Learned estimates of DFT results for known or invented materials (not calculations).

formula & space group & theory & m$_{h}$* [m₀] \\
\hline
C$_{16}$H$_{8}$I$_{2}$N$_{2}$O$_{2}$ & P2$_{1}$/c & ML-r²SCAN+rVV10 & 4.2 \\
CaIn2GeN4 & I-42m & ML-DFT (r2SCAN) & 1.25 \\
PrPO$_{4}$ (praseodymium phosphate) & I4$_{1}$/amd & ML-DFT (r2SCAN) & 3.03 \\
Mo$_{2}$Ca$_{5}$N$_{7}$ & P$\bar{1}$ & ML-DFT (r2SCAN) & 7.0 \\